Estimates for ideal, clean interfaces

Formula & Method & Remark & Ideal work of separation [J/m²] \\
\hline
interface between aluminum(001) and ζ-Fe2N-structured divanadium carbide (111) & surrogate r2SCAN+rVV10 & this method has passed no lab check, and failed one on pairs that react & 3.37 \\
Pm-3m VTc(111) on Pm-3n W(111) & surrogate r2SCAN+rVV10 & - & 7.03 \\
Pm-3m tetrairon nitride (100)/I4/mmm indium(001) & surrogate r2SCAN+rVV10 & - & 2.55 \\
Fm-3m cobalt disilicide (111)/Fm-3m calcium(111) & surrogate r2SCAN+rVV10 & - & 3.04 \\
Pm-3m ThRh3(111)/Pm-3n V3Ge(111) & surrogate r2SCAN+rVV10 & - & 4.28 \\
Fm-3m yttrium dodecaboride (100)/Fm-3m potassium fluoride (100) & surrogate r2SCAN+rVV10 & this method failed a lab check: work of separation & 0.52 \\
I4/mmm molybdenum disilicide (001)/P-4m2 HgCdTe2(112) [zincblende (110)] & surrogate r2SCAN+rVV10 & this method failed a lab check: work of separation & 0.99 \\
P212121 BeO2H2(001) on Pm-3m CsHgF3(100) & surrogate r2SCAN+rVV10 & - & 1.35 \\
Fddd TiSi2(001) on R-3m BaTiF6(11-20) & surrogate r2SCAN+rVV10 & this method failed a lab check: work of separation & 0.69 \\
F-43m titanium cobalt antimonide (110)/Cmce LaOS(111) & surrogate r2SCAN+rVV10 & - & 1.72 \\
interface between CuAu(101) and titanium disilicide (010) (C54 type) & surrogate r2SCAN+rVV10 & this method has passed no lab check, and failed one on pairs that react & 2.89 \\
interface between tungsten(110) and CrB-structured vanadium monoboride (111) & surrogate r2SCAN+rVV10 & this method has passed no lab check, and failed one on pairs that react & 5.46 \\
Pm-3m TbHg(100)/F-43m zinc selenide (100) & surrogate r2SCAN+rVV10 & this method failed a lab check: work of separation & 2.46 \\
Fm-3m titanium nitride (100)/Fd-3m YIr2(110) & surrogate r2SCAN+rVV10 & - & 2.58 \\
P4_2/mnm tantalum dioxide (110)/P-3m1 neodymium oxysulfide (0001) & surrogate r2SCAN+rVV10 & this method failed a lab check: work of separation & 1.32 \\
P-3m1 tin diselenide (0001)/P6_3mc zinc sulfide (0001)A & surrogate r2SCAN+rVV10 & - & 0.16 \\